ML-r2SCAN+rVV10 predicts that a-ZnMgO$_x$ (Zn:Mg = 90:10) (remark: a learned potential made the glass) has a tensile modulus of 89 GPa.
ML-r2SCAN+rVV10 gives amorphous S45B37P18 oxide (remark: a learned potential made the glass) a tensile modulus of 45.9 GPa.
ML-r2SCAN gives amorphous Ca87Ta9Cu4 (remark: a learned potential made the glass; the modulus is about 15% above a fully relaxed glass's) a tensile modulus of 18.4 GPa.
ML-r2SCAN+rVV10 gives a-SnSiO$_x$ (Sn:Si = 62:38) (remark: a learned potential made the glass) a tensile modulus of 89 GPa.
ML-r2SCAN+rVV10 gives a-La$_{0.7}$Si$_{0.26}$Al$_{0.04}$O$_{1.63}$ (remark: a learned potential made the glass) a tensile modulus of 79 GPa.
ML-r2SCAN+rVV10 gives amorphous Se66Mg22Al8Ca4 oxynitride with 20% N (remark: a learned potential made the glass) a tensile modulus of 55 GPa.
ML-r2SCAN+rVV10 gives amorphous Si79Hf21 oxide (remark: a learned potential made the glass) a tensile modulus of 70 GPa.
ML-r2SCAN+rVV10 predicts that a-Zn$_{0.67}$Hf$_{0.21}$Zr$_{0.12}$O$_{1.33}$ (remark: a learned potential made the glass) has a tensile modulus of 107 GPa.
ML-r2SCAN+rVV10 predicts that amorphous Al62Bi32Hf3Zn3 oxide (remark: a learned potential made the glass) has a tensile modulus of 95 GPa.
ML-r2SCAN+rVV10 gives amorphous Hf85B11Co4 oxide (remark: a learned potential made the glass) a tensile modulus of 141 GPa.
ML-r2SCAN+rVV10 gives a-Zr$_{0.4}$Te$_{0.33}$W$_{0.27}$ (remark: a learned potential made the glass) a tensile modulus of 74 GPa.
ML-r2SCAN+rVV10 predicts that amorphous Sb52Ge48 oxide (remark: a learned potential made the glass) has a tensile modulus of 59 GPa.
ML-r2SCAN+rVV10 predicts that non-crystalline W-Mg-Zr-O (cation ratio W:Mg:Zr = 54:24:22) (remark: a learned potential made the glass) has a tensile modulus of 60 GPa.
ML-r2SCAN+rVV10 predicts that a-Zn$_{0.62}$In$_{0.3}$W$_{0.08}$O$_{1.31}$ (remark: a learned potential made the glass) has a tensile modulus of 94 GPa.
ML-r2SCAN gives W$_{0.42}$Al$_{0.26}$B$_{0.21}$Hf$_{0.11}$ amorphous alloy (remark: a learned potential made the glass; the modulus is about 15% above a fully relaxed glass's) a tensile modulus of 201 GPa.
ML-r2SCAN gives Fe$_{0.71}$P$_{0.14}$Y$_{0.09}$W$_{0.06}$ amorphous alloy (remark: a learned potential made the glass; the modulus is about 15% above a fully relaxed glass's) a tensile modulus of 125 GPa.
ML-r2SCAN+rVV10 predicts that a-Se$_{0.71}$In$_{0.19}$Sb$_{0.1}$ (remark: a learned potential made the glass) has a tensile modulus of 23.5 GPa.
ML-r2SCAN+rVV10 predicts that amorphous Ge31Se39Te30 (remark: a learned potential made the glass) has a tensile modulus of 18.2 GPa.
ML-r2SCAN+rVV10 predicts that amorphous hafnium zirconium oxynitride (Hf$_{0.73}$Zr$_{0.27}$O$_{1.714}$N$_{0.19}$) (remark: a learned potential made the glass) has a tensile modulus of 152 GPa.
ML-r2SCAN+rVV10 predicts that amorphous Co56Bi33Ni11 oxide (remark: a learned potential made the glass) has a tensile modulus of 66 GPa.
ML-r2SCAN+rVV10 gives a-As$_{0.38}$Ge$_{0.33}$Se$_{0.29}$ (remark: a learned potential made the glass) a tensile modulus of 32.8 GPa.
ML-r2SCAN+rVV10 gives amorphous Fe77Cr17Ca6 oxide (remark: a learned potential made the glass) a tensile modulus of 94 GPa.
ML-r2SCAN+rVV10 gives a-Si$_{0.37}$Ti$_{0.34}$B$_{0.2}$Y$_{0.09}$O$_{1.86}$ (remark: a learned potential made the glass) a tensile modulus of 71 GPa.
ML-r2SCAN+rVV10 gives amorphous B46Al39Mg15 oxide (remark: a learned potential made the glass) a tensile modulus of 87 GPa.
ML-r2SCAN+rVV10 predicts that amorphous Hf57Si36Mo7 oxide (remark: a learned potential made the glass) has a tensile modulus of 99 GPa.
ML-r2SCAN+rVV10 gives amorphous Zn53Al29Co18 oxide (remark: a learned potential made the glass) a tensile modulus of 102 GPa.
ML-r2SCAN+rVV10 predicts that amorphous Bi63Hf15Ni14Zn8 oxide (remark: a learned potential made the glass) has a tensile modulus of 57 GPa.
ML-r2SCAN+rVV10 gives a-S$_{0.52}$Sb$_{0.34}$Se$_{0.14}$ (remark: a learned potential made the glass) a tensile modulus of 20.2 GPa.
ML-r2SCAN+rVV10 predicts that a-Te$_{0.83}$Se$_{0.14}$Ge$_{0.03}$ (remark: a learned potential made the glass) has a tensile modulus of 18.4 GPa.
ML-r2SCAN predicts that a-Mg$_{0.54}$Si$_{0.38}$C$_{0.08}$ (remark: a learned potential made the glass; the modulus is about 15% above a fully relaxed glass's) has a tensile modulus of 70 GPa.
ML-r2SCAN gives Co$_{0.62}$Zr$_{0.24}$Ga$_{0.14}$ amorphous alloy (remark: a learned potential made the glass; the modulus is about 15% above a fully relaxed glass's) a tensile modulus of 122 GPa.
ML-r2SCAN gives amorphous Ni50Co28B22 (remark: a learned potential made the glass; the modulus is about 15% above a fully relaxed glass's) a tensile modulus of 149 GPa.